ML-r2SCAN gives Mn₃Cr₃C₂N₆ (Pmm2, #25) a slope of ln(magnetic moment) vs. ln(volume) of 1.09.

ML-r2SCAN predicts that Al₂Ga₇S₅ (P2, #3) has a stiffness coefficient c66 of 22.5 GPa.

ML-r2SCAN gives Y2PuTl3AgSe7 (I-4m2) (at 300 K) a 90% thermal conductivity accumulation frequency of 138 1/cm.

ML-r²SCAN+U gives TiTaO4 (I41md) a T_Debye of 547 K.

ML-r2SCAN predicts that ScHfNiCu (F4̄3m, #216) has a slope of ln(magnetic moment) vs. ln(volume) of 3.20.

ML-r2SCAN gives VRh₅Ge₄ (P4/mmm, #123) a T_Debye of 356 K.

ML-r2SCAN gives Ho₂Co₂C₃ (C2/m, #12) a bulk modulus B of 157 GPa.

ML-r2SCAN gives Sc₅Ti₂Cu₂Ag (P4/mbm, #127) a lowest plasmon energy of 12.8 eV.

ML-r2SCAN gives cubic Mg₃N₂ a n of 2.20.

ML-r2SCAN predicts that Tb₂Co₅C₃ (P4/mbm, #127) (remark: 4f moments left out) has a net magnetization of 0.018 T.

ML-r2SCAN predicts that CsMn8Al4In3Te16 (R-3m) has a mn* parallel to the (001) plane of 1.08 m_e.

ML-r2SCAN predicts that BaSO4 (Imm2) (at 300 K) has a volumetric heat capacity at constant volume of 1.70 MJ/(m³ K).

ML-r²SCAN+rVV10 gives AgAlTe₂(110) [I4̄2d]/AgIn₅Se₈(001) [P4̄2m] an interface dipole Δ of 0.00 eV.

ML-r²SCAN with HSE06 band edges gives a Zr₃Ga₂ contact on 4H-SiC(0001̄) (remark: this method failed a lab check) a ΦBp of 1.80 eV.

ML-r2SCAN predicts that Hf₃Pt₄ (I4/mmm, #139) has a bulk modulus B of 202 GPa.

ML-r2SCAN gives Hf₄SiAg (P4/mmm, #123) a stiffness coefficient c66 of 51.7 GPa.

ML-r2SCAN gives Sr₄Au₉Zr₁₃ (P6̄m2, #187) a mean imaginary dielectric constant ε₂ due to interband transitions at wavelengths of 800 to 2500 nm of 38.2.

ML-r2SCAN predicts that La₃PS₃ (C2/m, #12) has a stiffness coefficient c33 of 95 GPa.

ML-r²SCAN + SOC gives TlSrVO₄ (C2, #5) an electronic band gap at the r2SCAN+SOC level of 3.51 eV.

ML-r²SCAN+rVV10 gives YOBr (P4/nmm, #129) a vibrational Helmholtz free energy at 600 K of -119 meV atom⁻¹.

ML-r2SCAN predicts that La₈Bi₈TeSe₇O₁₆ (Pm, #6) has a density-of-states mass md* for holes of 1.72 m_e.

ML-r2SCAN gives La₃Ge (Pnma, #62) (remark: probably metallic, and in good metals electrons carry most of the heat) a minimum lattice contribution to the thermal conductivity of 0.353 W/m·K.

ML-r2SCAN gives Ni4Sn3Si (P21/m) a vibrational Helmholtz free energy at 298 K of -17 meV atom⁻¹.

ML-r2SCAN predicts that ordered Zr₀.₅Ti₁.₅Ni (Cmcm, #63) has a transport spin polarization of 1 %.